Properties predicted by machine learning for materials that may not exist.

CuNb(PO4)2 (space group P21/m) was studied in ML-r²SCAN, where its hole effective mass equals 7.7 mₑ.

Within ML-r²SCAN+rVV10, averaged at 300 K, the sodium cadmium chloride Na$_2$CdCl$_4$ (space group Fd$\bar{3}$m) is found to have a mean hole effective mass m$_h$* of 3.01 mₑ.

Within ML-r²SCAN+rVV10, PPoBr (space group P3m1) is found to have a hole effective mass of 0.51 mₑ.

Within ML-r²SCAN, the sodium silver titanium selenide Na$_2$Ag$_2$TiSe$_4$ (space group C2/m) is found to have a hole effective mass of 0.49 mₑ.

Within ML-r²SCAN, the gallium titanium tantalum oxide GaTiTaO$_6$ (space group P4$_2$nm) is found to have a hole effective mass of 1.78 mₑ.

Within ML-r²SCAN+rVV10, RbIrPbH6 (space group P3m1) is found to have a hole effective mass of 2.71 mₑ.

Cs$_6$Rb$_4$P$_5$Au$_5$Se$_{20}$ (space group P$\bar{1}$) was studied in ML-r²SCAN+rVV10, where its hole effective mass equals 4.3 mₑ.

Ba$_4$CaYMo$_2$O$_{12}$ (space group P$\bar{1}$) was studied in ML-r²SCAN+U+rVV10, where its hole effective mass equals 5.4 mₑ.

Cs4Ir2OCl10 (space group Pbca) was studied in ML-r²SCAN+rVV10, where its hole effective mass equals 10.8 mₑ.

Within ML-r²SCAN, BaZr$_3$O$_4$N$_2$ (space group C2/m) is found to have a hole effective mass of 2.11 mₑ.

the magnesium bismuth sulfide MgBi$_2$S$_4$ (space group P4$_2$/mcm) was studied in ML-r²SCAN+rVV10, where its hole effective mass equals 0.63 mₑ.

Within ML-r²SCAN+rVV10, SrCeSbP (space group R3m) is found to have a hole effective mass of 1.27 mₑ.